Please note that all values here are machine-learned estimates of the indicated method's results, not actual calculations or measurements. Some random noise has been added.

Result for a film of TiN(001) on Ta3N5(110) (pseudobrookite structure) with 0.38 ML of S at the interface (remark: this method failed its lab check), ML-estimated r2SCAN+rVV10 level, relaxed film-substrate work of separation: 0.7 J/m2.
Applied to substitutional P on the N site as a nearest neighbour of Sb at a site normally held by N in bulk hexagonal BN (remark: all defects neutral), ML-estimated HSE06 gives the pair binding energy as about 0.8 eV.
Turning to SnO containing Na substituting for Sn and the Sc-on-Sn substitution as nearest neighbours (remark: all defects neutral), the ML-estimated HSE06 pairwise binding energy amounts to 0.5 eV.
The table lists the ML-estimated HSE06 binding energy (cost of moving the two defects far apart, all species neutral) for a single Fe atom replacing Si and the Si monovacancy side by side in SiO2 as 2.4 eV.
For reference, the ML-estimated r2SCAN+rVV10 work of separation (relaxed, with the impurity staying on whichever surface gives the lower energy) for rutile-type RuO2(110) covered first with Ti at 0.83 monolayer coverage and then with Pd(111) (remark: this method has passed no lab check, and failed one on pairs that react) is 4.1 J/m2.
Result for Te occupying one Si site placed at the Sb-on-Si(001) interface (remark: an idealized interface), ML-estimated r2SCAN level, segregation energy (dopant energy at the best interface site minus that inside the semiconductor): -1.07 eV.
The bulk-to-interface transfer energy (dopant energy at the best interface site minus that in the semiconductor) that ML-estimated r2SCAN assigns to interstitial Hf at the Si(110) face beneath a layer of Er3Si5 (AlB2 type with ordered vacancies) (remark: an idealized interface) is about -2.70 eV.
Result for Zr occupying one Ga site paired with Ca on the Ga sublattice at nearest-neighbour distance in GaN (P63mc) (remark: all defects neutral), ML-estimated HSE06 level, pair binding energy: 3.0 eV.
For the segregation energy per dopant atom for the Ga-on-Si substitution placed at the HfZn2-on-Si(110) interface (remark: an idealized interface), the ML-estimated r2SCAN value is -1.1 eV.
The value we adopt for the ML-estimated r2SCAN segregation energy (dopant energy at the best interface site minus that inside the semiconductor) of an extra B atom between lattice sites sitting between the Hf5Ge3 film and the Si(110) surface (remark: an idealized interface) is -4.2 eV.
ML-estimated HSE06 interstitial trapping energy for the Cl_i defect bound to the dopant-decorated vacancy Bi4V in Si (Fd-3m) (remark: all defects neutral): 0.6 eV.
Our ML-estimated r2SCAN estimate of the energy of segregation (dopant at the optimal interface site minus dopant in the semiconductor) for an interstitial O atom at the interface between Ca and Si(110) (remark: an idealized interface) is -3.32 eV.
